Output of a DFT surrogate for possibly hypothetical materials

[ML-RPBE] Ag₂Ca₃ [P3̄m1, #164], (011̄1) facet: adsorption energy of H by RPBE = -0.47 eV
[ML-r2SCAN] amorphous Si90Sc10 oxynitride with 23% N (remark: a learned potential made the glass): formation energy = -2.47 eV/atom
[ML-r²SCAN+rVV10] glassy 87.4ZrO₂–5.3Al₂O₃–7.4HfO₂ (mol%) (remark: a learned potential made the glass): density = 5.64 g/cm³
[ML-r2SCAN] HfZr2Al3Au6 [Pmn21]: bulk modulus = 145 GPa
[ML-r²SCAN with HSE06 band edges] CdSiAsP [Cc, #9], point defect Er_Cd (remark: further charges may be stable; 4f levels left out): transition level above valence band (+1/0) = 1.73 eV
[ML-r²SCAN+rVV10] PdSnS3 [R-3], (0001) surface: ionization energy = 6.10 eV
[ML-r2SCAN] RbRaYWO₆ [F4̄3m, #216], temperature: 300: mean lattice thermal conductivity with one isotope of each element at 300 K by the Boltzmann equation in r2SCAN = 4.6 W/(m K)
[ML-r²SCAN+rVV10] Ru (0001)/LaAlO₃ (112̄0) (rhombohedral perovskite structure) stack (remark: this method failed a lab check): work of separation = 1.52 J/m²